| Formula | Symmetry | System | Method | Remark | Result |
|---|---|---|---|---|---|
| CaTiO3 | Pm-3m | (221) surface, from the bulk band edges | ML-HSE06 | - | E$_{vac}$ − E$_{VBM}$ 7.2 eV |
| GaAs(001) contacted by Sc$_{2}$Sb | - | - | ML-r²SCAN with HSE06 band edges | this method failed a lab check | Schottky barrier height for electrons 0.3 eV |
| CuAl2-structured Ni$_{2}$B(101)/Pd(001) interface | - | - | ML-r²SCAN+rVV10 | this method failed a lab check | interfacial cleavage energy 4.1 J/m² |
| Si3Se5S | P42/m | at 300 K | ML-r²SCAN+rVV10 | - | lattice thermal conductivity κ$_{l}$ in the absence of isotopic disorder 1.7 W m⁻¹ K⁻¹ |